{"formula": "Gd8Al7MoO24", "sg": "P-1", "xc": "ML-HSE06", "high-frequency dielectric constant ε_∞": 4.08}